Values estimated by a neural network (not first-principles results):

At the ML-r2SCAN+rVV10 level, AuSe2O5 [#15] shows a θD (from mean phonon frequency) of 651 K.
According to ML-r2SCAN+rVV10, ZnSrCl4 [#60] has a θD (from mean phonon frequency) of 292 K.
According to ML-r2SCAN+U, GeSiB2O6 [#148] has a θD (from mean phonon frequency) of 1111 K.
According to ML-DFT-r2SCAN, Sc6Si2SbSe3 [#12] has a θD (from mean phonon frequency) of 367 K.
At the ML-DFT-r2SCAN level, Ni3CaP [#129] shows a θD (from mean phonon frequency) of 392 K.
According to ML-DFT-r2SCAN, Rb2SnGe3O9 [P63/m] has a θD (from mean phonon frequency) of 691 K.
According to ML-r2SCAN+rVV10, Li2TlAlSe4 [I-4] has a θD (from mean phonon frequency) of 374 K.
According to ML-r2SCAN+rVV10, Rb6In3Sn8Cl6F19 [P1] has a θD (from mean phonon frequency) of 322 K.
At the ML-r2SCAN+U level, UAlO4 [#14] shows a θD (from mean phonon frequency) of 725 K.
According to ML-DFT-r2SCAN, Bi2NdO4Br [#123] has a θD (from mean phonon frequency) of 466 K.
At the ML-DFT-r2SCAN level, Ba5B4TeO14 [#128] shows a θD (from mean phonon frequency) of 849 K.
According to ML-r2SCAN+U, V2O6H3 [#2] has a θD (from mean phonon frequency) of 1439 K.
At the ML-DFT-r2SCAN level, Mg2Sb3Rh [#15] shows a θD (from mean phonon frequency) of 284 K.
At the ML-r2SCAN+U level, Sc2NiO4 [#227] shows a θD (from mean phonon frequency) of 688 K.
According to ML-r2SCAN+rVV10, MnK2As2 [#146] has a θD (from mean phonon frequency) of 248 K.
According to ML-DFT-r2SCAN, VNd3O7 [#62] has a θD (from mean phonon frequency) of 634 K.